Estimated by a model fitted to DFT

zinc-blende ZnSe, Li on Zn's site next to Mg on Zn's site by estimated HSE06 -> binding energy for all-neutral constituents 0.04 eV
anatase TiO2, Ge in interstitial configuration in the +2 charge state by surrogate r2SCAN -> migration barrier 1.16 eV
Si3N4 (P63/m), Sb migration by the interstitial mechanism, β-phase, charge +3 by estimated HSE06 -> long-range migration barrier 0.39 eV
monoclinic HfO2 (P21/c), nearest-neighbour pair of a single N atom replacing O and a vacancy on the Hf sublattice by ML-estimated HSE06 -> binding energy (positive if they attract) (Fermi level at mid-gap) 0.1 eV
rutile SnO2, complex of B replacing a Sn atom and P substituting for Sn by ML-estimated HSE06 -> binding energy (positive if they attract) (between neutral defects) 2.71 eV
4H-SiC (P63mc), Cl_i-F_i complex by estimated HSE06 -> complex binding energy, Cl_i(-1) + F_i(-1) → Cl_i–F_i(-2) 0.27 eV
diamond cubic Si, interstitial Cu immediately neighbouring the Bi-on-Si substitution by ML-HSE06 -> fixed-charge binding energy for Bi_Si(0) + Cu_i(0) → Bi_Si–Cu_i(0) 0.31 eV
wurtzite GaN (P63mc), complex of Li at a Ga site and a vacant Ga site by ML-HSE06 (remark: shallow levels aren't counted) -> -2/-3 ionization level above the VBM 2.37 eV
c-BAs, substitutional Ag on the B site with the Ni-on-B substitution as its nearest neighbour by ML-HSE06 -> complex binding energy, Ag_B(0) + Ni_B(0) → Ag_B–Ni_B(0) 0.54 eV
zinc-blende GaP, substitutional F on the P sublattice diffusing with a P vacancy in the +1 charge state by estimated r2SCAN -> energy barrier for diffusion (excluding formation) 2.63 eV
wurtzite AlN, Li at a site normally held by Al and Fe on the Al sublattice side by side by estimated HSE06 -> fixed-charge binding energy (q = +1) 0.42 eV
ZnTe (F-43m), Hf hopping via vacancies, zinc-blende, on Zn's site, paired with a vacancy of Zn, charge 0 by ML-estimated r2SCAN -> rate-limiting migration barrier 1.46 eV
theta-Al2O3 (C2/m), Nb at a site normally held by Al as a nearest neighbour of an interstitial N atom by ML-HSE06 -> binding energy of the complex formed via Nb_Al(+2) + N_i(+1) → Nb_Al–N_i(+3) -1.15 eV
wurtzite ZnO (P63mc), nearest-neighbor pair of Zn at an O site and F in place of one O atom by estimated HSE06 -> binding energy associated with F_O(+1) + Zn_O(0) → F_O–Zn_O(+1) 0.34 eV
Hf0.5Zr0.5O2 in hafnia's polar orthorhombic form, with Hf and Zr in alternate (001) planes, Na on Zr's site next to Sc on Hf's site by estimated HSE06 -> binding energy (positive if they attract) (between neutral defects) 0.9 eV
diamond, N_C-Na_i complex by ML-predicted HSE06 -> defect-pair binding energy for N_C(+1) + Na_i(+1) → N_C–Na_i(+2) -1.13 eV